Surrogate-model predictions (not simulated directly)

formula & space group & method & absorption coefficient at 589 nm from direct transitions [per μm] \\
\hline
AgCaF$_{4}$ & I4/mcm & ML-r²SCAN shifted to the HSE06 gap & 0.0 \\
Ca$_{3}$Sb$_{2}$Ge$_{3}$O$_{12}$ & P6$_{3}$/m & ML-r²SCAN shifted to the HSE06 gap & 0.0 \\
Sc$_{3}$HfSi$_{4}$O$_{13}$N & P1 & ML-r²SCAN shifted to the HSE06 gap & 0.0 \\
LiEu$_{2}$Cl$_{5}$ & C2/c & ML-r²SCAN shifted to the HSE06 gap with spin–orbit coupling & 0.0 \\
C$_{22}$H$_{30}$N$_{12}$O$_{8}$Zn & P$\bar{1}$ & ML-r²SCAN+rVV10 shifted to the HSE06 gap & 0.0 \\
CaMgBe$_{4}$P$_{4}$ & Cc & ML-r²SCAN+rVV10 shifted to the HSE06 gap & 0.5 \\
C12H12CdI2N6 & P-1 & ML-r²SCAN+rVV10 shifted to the HSE06 gap & 0.1 \\
Sr$_{3}$Ga$_{2}$SnO$_{8}$ & P$\bar{3}$m1 & ML-r²SCAN shifted to the HSE06 gap & 0.0 \\
SrCdF$_{4}$ & P$\bar{1}$ & ML-r²SCAN shifted to the HSE06 gap & 0.0 \\
LaTa$_{12}$Al$_{3}$O$_{24}$ & P6$_{3}$/mcm & ML-r²SCAN shifted to the HSE06 gap & 1.7 \\
NbMnCoAl & F$\bar{4}$3m & ML-r²SCAN shifted to the HSE06 gap & 42.7 \\
C$_{13}$H$_{14}$BeBr$_{4}$O$_{2}$Te & P$\bar{1}$ & ML-r²SCAN+rVV10 shifted to the HSE06 gap & 0.0 \\
MgZn2Ge4O11 & P-3 & ML-r²SCAN shifted to the HSE06 gap & 0.0 \\
MgK$_{2}$CoO$_{2}$ & I4/mmm & ML-r²SCAN shifted to the HSE06 gap & 0.0 \\
C$_{5}$H$_{11}$NO$_{5}$S & P$\bar{1}$ & ML-r²SCAN+rVV10 shifted to the HSE06 gap & 0.0 \\
Cs$_{2}$LiAuF$_{6}$ & Fm$\bar{3}$m & ML-r²SCAN+U shifted to the HSE06 gap & 0.0 \\
LaMoN$_{3}$ & R3m & ML-r²SCAN shifted to the HSE06 gap & 0.0 \\
BaAg$_{2}$CaF$_{8}$ & C2/c & ML-r²SCAN shifted to the HSE06 gap & 0.0 \\
ZnP$_{2}$O$_{6}$ (zinc metaphosphate) & C222$_{1}$ & ML-r²SCAN shifted to the HSE06 gap & 0.0 \\
Sr$_{3}$Lu$_{2}$O$_{6}$ & P6$_{3}$/m & ML-r²SCAN shifted to the HSE06 gap & 0.0 \\
Li$_{2}$LaPuTe$_{4}$ & P2/m & ML-r²SCAN+rVV10 shifted to the HSE06 gap & 3.3 \\
In$_{4}$GaAl$_{3}$P$_{8}$ & P1 & ML-r²SCAN+rVV10 shifted to the HSE06 gap & 0.1 \\
Cs3Sn4P12O36 & Cm & ML-r²SCAN+U shifted to the HSE06 gap & 0.0 \\
RaY2MnSe5 & I4/mcm & ML-r²SCAN+rVV10 shifted to the HSE06 gap & 0.3 \\
CsRuZnH$_{6}$ & P312 & ML-r²SCAN shifted to the HSE06 gap & 0.0 \\
BiMnO(PO$_{4}$) & P2$_{1}$/c & ML-r²SCAN+U shifted to the HSE06 gap & 0.0 \\
Ti$_{2}$I$_{3}$Cl$_{3}$ & P$\bar{6}$2m & ML-r²SCAN+U+rVV10 shifted to the HSE06 gap & 0.0 \\
K$_{2}$NiAlF$_{7}$ & Imma & ML-r²SCAN+U shifted to the HSE06 gap & 0.0 \\
LaSc$_{3}$O$_{6}$ & P6$_{3}$/m & ML-r²SCAN shifted to the HSE06 gap & 0.0 \\
Y$_{4}$C$_{2}$Br$_{3}$Cl & R$\bar{3}$m & ML-r²SCAN+rVV10 shifted to the HSE06 gap & 11.8 \\
Y$_{4}$Cu$_{3}$Mo$_{2}$W$_{3}$O$_{26}$ & P$\bar{1}$ & ML-r²SCAN+rVV10 shifted to the HSE06 gap & 1.7 \\
Pb$_{2}$AsNbO$_{6}$ & Fm$\bar{3}$m & ML-r²SCAN+U shifted to the HSE06 gap & 0.0 \\